# A fitted model's guesses for real and hypothetical materials (not simulated directly)

We ran ML-r²SCAN+rVV10 on a Ce (001) coating on In2O3 (110) (bixbyite structure) (remark: this method failed a lab check) and found that its interfacial cleavage energy is 3.13 J m-2.
When non-crystalline Zr26.4Sr16.9O30.6N26.1 is calculated with ML-r²SCAN+rVV10 (remark: a learned potential made the glass), the density is 4.93 g/cc.
When Ba2MgN2 in P2_1/c is calculated with ML-HSE, the estimated band-gap energy is 1.77 eV.
When non-crystalline Hf-Ti-Ta-O (cation ratio Hf:Ti:Ta = 85:9:6) is calculated with ML-r²SCAN+rVV10 (remark: a learned potential made the glass), the density is 8.98 g/cc.
When ScPt2Si in Cmcm is calculated with ML-r²SCAN, the unscreened plasma frequency is 3.89 eV.
When Rb2InBr5 in Pnma is calculated with ML-r²SCAN+rVV10, the estimated band-gap energy is 2.79 eV.
We ran ML-r²SCAN on DyPtAs in P6_3/mmc and found that its ρ(300 K) is 46.0 μΩ cm.
When SrB4S7 in Pmn2_1 is calculated with ML-DD-RSH-CAM with spin-orbit coupling, the estimated band-gap energy is 4.15 eV.
When non-crystalline Ge-Te-Se-Si (29 at.% Te, 29 at.% Se and 9 at.% Si, balance Ge) is calculated with ML-r²SCAN with HSE06's shift (remark: a learned potential made the glass; this method failed a lab check), the estimated Tauc band gap is 0.82 eV.
When the Bi2Se3 (0001)/SrMg (110) interface is calculated with ML-r²SCAN+rVV10 (remark: this method failed a lab check), the work of separation (WoS) is 1.73 J m-2.
When a film of TiGe2 on AlGaSb2 (001) is calculated with ML-r²SCAN, the specific interface energy γi is 1.07 J m-2.
When a crystalline Sc3Zr gate on HfO2 is calculated with ML-r²SCAN (remark: a learned potential made the glass), the unrelaxed work of adhesion is 4.42 J m-2.